Output of a DFT surrogate for possibly hypothetical materials (not calculations).

Crystal; Symmetry; Method; Density [g/cm³]
In₂Si₂Ge₂IrRu; P6̄m2, hexagonal; ML-DFT-r2SCAN; 8.22
AlCuTe₄; P3̄m1, trigonal; ML-r2SCAN+rVV10; 6.35
CoMn₂Ti; P4mm, tetragonal; ML-DFT-r2SCAN; 6.68
NiSiB₂O₆; R3̄, rhombohedral; ML-r2SCAN+U; 4.15
ZnMgSSe; R3m, rhombohedral; ML-DFT-r2SCAN; 3.66
W₂Na₂S₇; P1̄, triclinic; ML-r2SCAN+rVV10; 4.05
Ir₃Ni₃CaBa₂B₆; Pmm2, orthorhombic; ML-DFT-r2SCAN; 8.23
Sr₅TeS₄; R3̄m, rhombohedral; ML-DFT-r2SCAN; 3.94